Machine-learning estimates, not calculations

| compound | space group | case | method | remark | result |
|---|---|---|---|---|---|
| alpha-quartz silicon dioxide | P3_221 | N-F pair (N_i–F_i) | ML-estimated HSE06 | - | binding energy (positive if they attract) (F_i(-1) + N_i(-1) → F_i–N_i(-2)) -0.5 eV |
| theta-Al2O3 | C2/m | Li on Al's site next to a vacancy of O | estimated HSE06 | - | binding energy (positive if they attract) (Li_Al(-2) + v_O(0) → Li_Al–v_O(-2)) 0.45 eV |
| monoclinic zirconium dioxide | - | vacancy-Y pair (Va_Zr–Y_Zr) | ML-HSE06 | - | binding energy (positive if they attract) (Y_Zr(-1) + v_Zr(-4) → Y_Zr–v_Zr(-5)) -0.5 eV |
| wurtzite ZnO | - | B replacing Zn neighboring Ti replacing Zn | surrogate HSE06 | - | binding energy (positive if they attract) (Fermi level at the conduction band's bottom) -0.32 eV |
| rhombohedral lithium tantalate | - | O-vacancy-assisted migration of O-site I, +3 charge state | ML-predicted HSE06 | - | migration barrier 2.62 eV |
| cubic yttria | - | Se-N pair (Se_O–N_O) | ML-predicted HSE06 | shallow levels aren't counted | transition level above valence band (+4/+3) 1.06 eV |
| GaN | P63mc | W migration by the vacancy mechanism, wurtzite, on Ga's site, paired with a vacancy of Ga, charge -2 | ML-estimated r2SCAN | - | migration barrier 2.74 eV |
| gallium(III) arsenide | - | C-In pair (C_i–In_Ga) | ML-predicted HSE06 | shallow levels aren't counted | transition level above valence band (+1/0) 0.25 eV |
| 2H-WSe2 | P63/mmc | Cl on Se's site next to Ti on W's site | surrogate HSE06 | - | binding energy (positive if they attract) (Cl_Se(+1) + Ti_W(-2) → Cl_Se–Ti_W(-1)) 1.4 eV |
| zinc-blende SiGe | - | N-B pair (N_Ge–B_Ge), atomically ordered alloy | estimated HSE06 | - | binding energy (positive if they attract) (B_Ge(-1) + N_Ge(0) → B_Ge–N_Ge(-1)) -0.02 eV |
| Ga2O3 | C2/m | H migration by the interstitial mechanism, β-phase, charge -1 | ML-predicted r2SCAN | - | migration barrier 1.03 eV |
| zinc-blende ZnS | - | Zn-vacancy-assisted migration of Zn-site Mo, neutral | surrogate r2SCAN | - | migration barrier 1.85 eV |
| m-hafnia | - | Si-O pair (Si_Hf–O_Hf) | ML-predicted HSE06 | - | binding energy (positive if they attract) (O_Hf(+2) + Si_Hf(+1) → O_Hf–Si_Hf(+3)) 0.93 eV |
| 4H-silicon carbide | - | Si-vacancy-assisted migration of Si-site Ta, neutral | ML-estimated HSE06 | - | migration barrier 5.19 eV |
| rutile germania | P4_2/mnm | Te-Si pair (Te_O–Si_Ge) | ML-estimated HSE06 | shallow levels aren't counted | transition level above valence band (+4/+2) 0.55 eV |
| La2O3 | P-3m1 | Pd migration by the interstitial mechanism, hexagonal, charge +1 | ML-HSE06 | - | migration barrier 0.79 eV |